| crystal | symmetry | functional | result |
|---|---|---|---|
| V5Cu4 | P-3m1 | ML-r2SCAN, from the Fermi surface | ⟨ħω_p⟩ 3.2 eV |
| orthorhombic CaAg₆Au₆ | Immm, orthorhombic | ML-DFT (r2SCAN) | free-carrier plasma frequency 5.8 eV |
| cubic Fe₇Ni | Im3̄m, cubic | ML-DFT (r2SCAN) | free-carrier plasma frequency 6.0 eV |
| rhombohedral SrYGa₁₀Pd₆Ru | R3̄m, rhombohedral | ML-DFT (r2SCAN) | free-carrier plasma frequency 4.2 eV |
| tetragonal Sr₂Pd₄As₃Au | P4̄m2, tetragonal | ML-r2SCAN+rVV10 | free-carrier plasma frequency 4.1 eV |
| AuInGa | F-43m | ML-DFT (r2SCAN) | free-carrier plasma frequency 7.8 eV |
| rhombohedral Sr₂La₄InAg₁₂Sn₄ | R3m, rhombohedral | ML-DFT (r2SCAN) | free-carrier plasma frequency 2.3 eV |
| orthorhombic SrIrLaN | Ibca, orthorhombic | ML-DFT (r2SCAN) | free-carrier plasma frequency 3.8 eV |
| Nb3RhSe6 | R-3 | ML-DFT (r2SCAN) | free-carrier plasma frequency 1.7 eV |
| monoclinic SrLa₅Te₆ | C2/m, monoclinic | ML-r2SCAN+rVV10 | free-carrier plasma frequency 3.8 eV |
| CrIrPt2 | P4/mmm | ML-DFT (r2SCAN) | free-carrier plasma frequency 6.4 eV |
| tetragonal YZr₂Cu₅Pd₂Ru₂Rh₂ | P4mm, tetragonal | ML-DFT (r2SCAN) | free-carrier plasma frequency 3.5 eV |
| monoclinic Sr₃PdIn | C2/m, monoclinic | ML-DFT (r2SCAN) | free-carrier plasma frequency 2.4 eV |
| YSc2Pd9 | P4/mmm | ML-DFT (r2SCAN) | free-carrier plasma frequency 4.2 eV |
| orthorhombic Ba₃PdAg₂ | Pnma, orthorhombic | ML-DFT (r2SCAN) | free-carrier plasma frequency 1.7 eV |
| tetragonal WIrZn | P4/nmm, tetragonal | ML-DFT (r2SCAN) | free-carrier plasma frequency 5.1 eV |
| orthorhombic SrMgAu₂In | Pmmn, orthorhombic | ML-DFT (r2SCAN) | free-carrier plasma frequency 4.7 eV |
| orthorhombic Y₂Ag₄Al₃ | Fmmm, orthorhombic | ML-DFT (r2SCAN) | free-carrier plasma frequency 4.0 eV |
| orthorhombic Nb₆AuBi | Pmma, orthorhombic | ML-DFT (r2SCAN) | free-carrier plasma frequency 3.1 eV |
| tetragonal CrMn₄Al₃ | P4/mmm, tetragonal | ML-DFT (r2SCAN) | free-carrier plasma frequency 3.8 eV |
| LaYMn2Ga2 | P-3m1 | ML-DFT (r2SCAN) | free-carrier plasma frequency 2.3 eV |
| orthorhombic Ir₅GeB₂ | Immm, orthorhombic | ML-DFT (r2SCAN) | free-carrier plasma frequency 4.6 eV |
| Ba8Al2Ga | C2/m | ML-DFT (r2SCAN) | free-carrier plasma frequency 1.3 eV |
| tetragonal Sc₂Ir₅InSi₂ | P4/mbm, tetragonal | ML-DFT (r2SCAN) | free-carrier plasma frequency 3.9 eV |
| Sr2PtSn3 | Cm | ML-DFT (r2SCAN) | free-carrier plasma frequency 2.9 eV |
| Ca3Cr3Te8AsSe5 | P21/m | ML-r2SCAN+rVV10 | free-carrier plasma frequency 2.5 eV |
| rhombohedral AlInCu₉Ni₃P | R3m, rhombohedral | ML-DFT (r2SCAN) | free-carrier plasma frequency 4.5 eV |
| cubic MgZrCoIn | F4̄3m, cubic | ML-DFT (r2SCAN) | free-carrier plasma frequency 1.4 eV |
| Mg3Rh4As | I4/mmm | ML-DFT (r2SCAN) | free-carrier plasma frequency 4.4 eV |
| monoclinic CsNa₂Ag₄Hg₂Cl₁₃ | Cm, monoclinic | ML-r2SCAN+rVV10 | free-carrier plasma frequency 1.3 eV |
| GeSb3 | R-3m | ML-r2SCAN+rVV10 | free-carrier plasma frequency 5.6 eV |
| trigonal Y₄ScGa₂Ge₃ | P3̄1m, trigonal | ML-DFT (r2SCAN) | free-carrier plasma frequency 2.5 eV |